## Sr8Be2GeSi5O16(LaO3)4 [P2]
ML-HSE06 results
estimated bandgap energy: 6.10 eV

## Cs2Li3Nd2Y3S10 [P-1]
ML-r2SCAN results
remark: without LO-TO splitting
ω_max(Γ): 395 cm-1

## Mn2FeRhSi [I-4m2]
ML-r2SCAN results
estimated bandgap energy: 0.00 eV

## Rb2PdP2 [Cmcm]
ML-r²SCAN+rVV10 results
electron band mass: 1.11 m₀

## CrAs2O6 [C2/c]
ML-r²SCAN+U and HSE06 results
ε_s: 7.6

## Ca2Rh3Zn [Cmmm]
ML-r2SCAN results
intraband plasma frequency: 4.89 eV

## NbSi3 on amorphous ZrO2
ML-r2SCAN results
remark: a learned potential made the glass
unrelaxed W_ad: 1.74 J/m^2

## CsAs3O8 [P-3]
ML-HSE06 results
ion-clamped dielectric constant: 2.86

## aluminum vanadate(100) slab [I-4]
ML-r2SCAN results
valence band maximum below the vacuum level: 8.38 eV

## antimony [R-3m], Co in dilute solid solution
ML-r²SCAN+rVV10 results
solution energy relative to the elemental solute: 1.56 eV

## YCu2Ge [Cmcm], (041) surface
ML-r2SCAN results
workfunction: 3.72 eV

## aluminum nitride [F-43m], Al-on-N antisite (Al_{N})
ML-HSE06 results
remark: further charges may be stable
transition level ε(0/−1) measured from the VBM: 3.96 eV

## Hf5CuP3 [P6_3/mcm]
ML-r2SCAN results
estimated bandgap energy: 0.00 eV

## NaSr2Li3Ge2S8 [R3m]
ML-r2SCAN results
G: 18.0 GPa

## amorphous Sn58In28Ag10Si4 oxide
ML-r²SCAN+rVV10 results
remark: a learned potential made the glass
mass per unit volume: 6.60 g/cm³

## V12PdSn3 [Pmmm]
ML-r2SCAN results
mean linear CTE at room temperature: 9.5 ×10⁻⁶ K⁻¹

## 1L GeSe/Ag(110)
ML-r²SCAN+rVV10 results
work per unit area to rigidly separate the interface: 0.97 J/m^2

## P-6m2 MoP(10-10) on P63/m PrBr3(10-10)
ML-r²SCAN+rVV10 with HSE06 band edges results
remark: this method failed a lab check; 4f levels left out
n-SBH: 1.87 eV

## Sr2CoWO6 [P-1]
ML-HSE06 results
estimated bandgap energy: 3.14 eV

## 1L SnS/Pb(100)
ML-r²SCAN+rVV10 results
work per unit area to rigidly separate the interface: 0.44 J/m^2

## YCl3 in bilayer form
ML-r²SCAN+rVV10 results
remark: this method failed a lab check
energy per unit area required to separate the layers: 0.149 J/m^2

## interface of ZnO with InGaN (In content 12.5%) (substrate: ZnO(10−10))
ML-HSE06 with spin–orbit coupling results
remark: this method failed a lab check
conduction band offset of the second layer with respect to the first layer: -0.01 eV

## Ba6Zn3GaSn6(010) slab [Cmmm]
ML-r2SCAN results
γ_surf: 0.42 J/m^2

## HfO2–crystalline AlPd interface, with 4.5 O/nm² at the interface
ML-r2SCAN results
remark: a learned potential made the glass
unrelaxed W_ad: 3.69 J/m^2

## Sr2BiV3O11 [C2]
ML-r²SCAN+U results
electron band mass: 4.3 m₀

## a-As0.48Sb0.47Se0.05
ML-r²SCAN+D3 results
remark: a learned potential made the glass
ΔE_f: 0.02 eV per atom

## Fr3RbPt2BiSi3(010) slab [Pmn2_1]
ML-r²SCAN+rVV10 results
valence band maximum below the vacuum level: 1.95 eV

## La3YZr3O12(010) slab [C2], from the bulk band edges
ML-HSE06 results
valence band maximum below the vacuum level: 6.42 eV

## HgCu2As2 [I4/mmm]
ML-r²SCAN, quasi-harmonic to first order results
average linear CTE at room temperature (r2SCAN): 18.8 ×10⁻⁶ K⁻¹

## CsAuBrCl2 [I4/mmm]
ML-r²SCAN+rVV10 results
G: 10.4 GPa

## RbAg2IrCl6 [C2]
ML-r²SCAN+rVV10 results
m_h*: 2.74 m₀

## Ta2VRh6Ga3 [Immm]
ML-r2SCAN results
estimated bandgap energy: 0.00 eV